Predictions of a model fitted to DFT for materials that may not exist (not calculations):

We ran ML-RPBE on a (112) slab of N3SeZr4 in I4/mmm and found that its DFT-RPBE adsorption energy E_ads of N is -0.6 eV.